HfRh on InAlAs2(110) by ML-r2SCAN → γ_int 0.37 J/m²
PdPb2/zinc selenide (001) Schottky contact by ML-r2SCAN → γ_int 0.50 J/m²
ScSi on c-BN(110) by ML-r2SCAN → γ_int 2.47 J/m²
Bi on c-BN(001) by ML-r2SCAN → γ_int 4.93 J/m²